Estimates for ideal, clean interfaces

1. Ag(001) on B-ended MgB2(0001) (aluminium diboride structure): surrogate r2SCAN+rVV10 (remark: this method has passed no lab check, and failed one on pairs that react) work of separation W_sep 2.7 J m⁻²
2. TaB2(10-12) (P6/mmm) on CaHI(001) (P4/nmm): surrogate r2SCAN+rVV10 (remark: this method failed a lab check: work of separation) work of separation W_sep 0.5 J m⁻²
3. Ti2GaN(0001) (P6_3/mmc) on LaInO3(110) (Pnma): surrogate r2SCAN+rVV10 (remark: this method failed a lab check: work of separation) work of separation W_sep 3.9 J m⁻²
4. Cmcm Fe3Al2Si4(021) on P42/mnm SnO2(110): surrogate r2SCAN+rVV10 (remark: this method failed a lab check: work of separation) work of separation W_sep 2.1 J m⁻²
5. AuSn(10-10) (P6_3/mmc) on AlAs(100) (F-43m): surrogate r2SCAN+rVV10 (remark: this method failed a lab check: work of separation) work of separation W_sep 1.5 J m⁻²
6. LaB6(111) (calcium hexaboride type) with a CuAu(101) overlayer: surrogate r2SCAN+rVV10 (remark: this method has passed no lab check, and failed one on pairs that react) work of separation W_sep 1.6 J m⁻²
7. Pm-3m LaMg(100) on Pm-3m TbMg(111): surrogate r2SCAN+rVV10 work of separation W_sep 1.6 J m⁻²
8. Ni3Sn4(001) (C2/m) on ZrC(100) (Fm-3m): surrogate r2SCAN+rVV10 work of separation W_sep 1.9 J m⁻²
9. I4/mcm Ir3Si(110) on I4/mcm CoSn2(110): surrogate r2SCAN+rVV10 work of separation W_sep 3.6 J m⁻²
10. LaGa2(10-11) (P6/mmm) on YbHg(110) (Pm-3m): surrogate r2SCAN+rVV10 work of separation W_sep 1.9 J m⁻²
11. P63/mcm Nb5N6(0001) on R-3m Bi3Se4(0001): surrogate r2SCAN+rVV10 work of separation W_sep 1.8 J m⁻²
12. Sr-terminated SrHfO3(010) (orthorhombic perovskite type) with a TiN(001) overlayer: surrogate r2SCAN+rVV10 (remark: this method failed a lab check: a work of adhesion's change between two substrates) work of separation W_sep 1 J m⁻²
13. LaZn(110) (Pm-3m) on PrHg(111) (Pm-3m): surrogate r2SCAN+rVV10 work of separation W_sep 1.8 J m⁻²
14. SrMg(100) (Pm-3m) on PrScO3(100) (Pnma): surrogate r2SCAN+rVV10 (remark: this method failed a lab check: work of separation) work of separation W_sep 1.2 J m⁻²
15. V3Ge(110) (Pm-3n) on LaZn(100) (Pm-3m): surrogate r2SCAN+rVV10 work of separation W_sep 3.5 J m⁻²
16. Hf2Ge(101) (I4/mcm) on Pr(0001) (P6_3/mmc): surrogate r2SCAN+rVV10 work of separation W_sep 2.4 J m⁻²
17. P-3m1 CaMg2Bi2(0001) on F-43m GaAs(100): surrogate r2SCAN+rVV10 work of separation W_sep 1 J m⁻²
18. Pt3Ge(101) (I4/mcm) on TiSe(10-10) (P6_3/mmc): surrogate r2SCAN+rVV10 work of separation W_sep 2 J m⁻²
19. Fm-3m NaBr(100) on R-3m RbHoS2(0001): surrogate r2SCAN+rVV10 work of separation W_sep 0.2 J m⁻²
20. NdSb(100) (Fm-3m) on NaCl(100) (Fm-3m): surrogate r2SCAN+rVV10 (remark: this method failed a lab check: work of separation) work of separation W_sep 0.2 J m⁻²
21. NaF(100) (Fm-3m) on KH(110) (Fm-3m): surrogate r2SCAN+rVV10 work of separation W_sep 0.3 J m⁻²
22. Ti3Al(0001) (P6_3/mmc) on Pd3P2S8(0001) (P-3m1): surrogate r2SCAN+rVV10 (remark: this method failed a lab check: work of separation) work of separation W_sep 1.5 J m⁻²
23. ThP(100) (Fm-3m) on SrO(100) (Fm-3m): surrogate r2SCAN+rVV10 (remark: this method failed a lab check: work of separation) work of separation W_sep 0.7 J m⁻²
24. LaPd3(111) (Pm-3m) on VN(100) (Fm-3m): surrogate r2SCAN+rVV10 work of separation W_sep 1.8 J m⁻²
25. LaS(100) (Fm-3m) on ZnRh2O4(100) (Fd-3m): surrogate r2SCAN+rVV10 (remark: this method failed a lab check: work of separation) work of separation W_sep 4.3 J m⁻²
26. BaBr2(001) (Pnma) on CaGa2As2(10-14) (R-3m): surrogate r2SCAN+rVV10 work of separation W_sep 0.5 J m⁻²
27. LiTaO3(11−20) (lithium niobate type) with a Ce(111) overlayer: surrogate r2SCAN+rVV10 (remark: this method failed a lab check: a work of adhesion's change between two substrates) work of separation W_sep 2 J m⁻²
28. V3Si(100) (Pm-3n) on Cs2TeCl6(100) (Fm-3m): surrogate r2SCAN+rVV10 (remark: this method failed a lab check: work of separation) work of separation W_sep 0.7 J m⁻²
29. Nb3Pt(100) (Pm-3n) on YAg(110) (Pm-3m): surrogate r2SCAN+rVV10 work of separation W_sep 3.5 J m⁻²
30. PdCu3(110) (Pm-3m) on Li3N(10-10) (P6/mmm): surrogate r2SCAN+rVV10 (remark: this method failed a lab check: work of separation) work of separation W_sep 1.9 J m⁻²
31. FeAl3Si2(001) (Pbcn) on IrAs3(100) (Im-3): surrogate r2SCAN+rVV10 (remark: this method failed a lab check: work of separation) work of separation W_sep 2.3 J m⁻²
32. LaPb3(100) (Pm-3m) on Ba4As2O(001) (I4/mmm): surrogate r2SCAN+rVV10 (remark: this method failed a lab check: work of separation) work of separation W_sep 1 J m⁻²